Surrogate-model predictions

Crystal & Space group & System & Functional & Remark & Result \\
\hline
beta-Si$_3$N$_4$ & #176 & silicon-site barium next to silicon-site indium & ML-predicted HSE06 & shallow levels aren't counted & (0/-) defect level above the top of the valence band 1.05 eV \\
ZnTe & F-43m & Sn on Zn's site next to interstitial H & surrogate HSE06 & - & E$_b$ (Sn$_\text{Zn}^{0}$ + H$_\text{i}^{-}$ ⇌ (Sn$_\text{Zn}$-H$_\text{i}$)$^{-}$, energy released on pairing) 0.28 eV \\
InP & - & indium-site sodium next to indium-site scandium & ML-HSE06 & shallow levels aren't counted & (0/-) defect level above the top of the valence band 0.21 eV \\
tetragonal ZrO$_2$ & - & tellurium hopping between interstitial positions, q=+4 & ML-predicted r2SCAN & - & migration barrier 2.39 eV \\
rutile SnO$_2$ & #136 & oxygen-site chlorine next to a tin self-interstitial & ML-predicted HSE06 & - & E$_b$ (Cl$_\text{O}^{+}$ + Sn$_\text{i}^{2+}$ + 2 e⁻ ⇌ (Cl$_\text{O}$-Sn$_\text{i}$)$^{+}$, energy released on pairing) -0.4 eV \\
TiN & Fm-3m & Te migration by the vacancy mechanism, rock-salt, on N's site, paired with a vacancy of N & estimated r2SCAN & - & migration barrier 4.08 eV \\
monoclinic HfZrO$_4$ & #7 & hafnium-site arsenic next to zirconium-site silicon, long-range-ordered alloy & surrogate HSE06 & - & E$_b$ (neutral defects, energy released on pairing) 0.49 eV \\
zircon-type HfSiO$_4$ & - & manganese hopping between interstitial positions, q=+3 & estimated HSE06 & - & migration barrier 0.66 eV \\
BN & F-43m & W on B's site next to interstitial Li & ML-estimated HSE06 & - & E$_b$ (W$_\text{B}^{2+}$ + Li$_\text{i}^{+}$ ⇌ (W$_\text{B}$-Li$_\text{i}$)$^{3+}$, energy released on pairing) -0.84 eV \\
4H-SiC & - & silicon-site gallium next to interstitial sodium & ML-HSE06 & - & E$_b$ (Ga$_\text{Si}^{-}$ + Na$_\text{i}^{+}$ ⇌ (Ga$_\text{Si}$-Na$_\text{i}$)$^{0}$, energy released on pairing) 0.67 eV \\
zinc-blende ZnS & F-43m & Mo on Zn's site next to Sr on Zn's site & ML-HSE06 & shallow levels aren't counted & (0/-) defect level above the top of the valence band 3.16 eV \\
monoclinic HfO$_2$ & - & interstitial lithium next to interstitial vanadium & ML-predicted HSE06 & shallow levels aren't counted & (2+/+) defect level above the top of the valence band 3.77 eV \\
wurtzite GaN & P63mc & Lu on Ga's site next to interstitial Na & ML-predicted HSE06 & - & E$_b$ (E$_F$ at the VBM, energy released on pairing) 0.1 eV \\
zinc-blende GaP & F-43m & C on Ga's site next to La on Ga's site & estimated HSE06 & shallow levels aren't counted & (+/0) defect level above the top of the valence band 1.53 eV \\
diamond cubic Si & Fd-3m & interstitial Cu next to interstitial Mn & estimated HSE06 & - & E$_b$ (neutral defects, energy released on pairing) 0.87 eV \\
AlN & - & aluminum-site tantalum next to interstitial beryllium & ML-predicted HSE06 & - & E$_b$ (Ta$_\text{Al}^{2+}$ + Be$_\text{i}^{0}$ ⇌ (Ta$_\text{Al}$-Be$_\text{i}$)$^{2+}$, energy released on pairing) 0.96 eV \\